Estimated by a model fitted to DFT

monoclinic Ga2O3, Fe interstitial immediately neighbouring interstitial H by ML-HSE06 -> binding energy evaluated at the host's own trapped hole's level -0.6 eV
GaAs [F-43m], +3 state of W_i, zinc-blende by ML-r2SCAN -> activation energy for migration 1.66 eV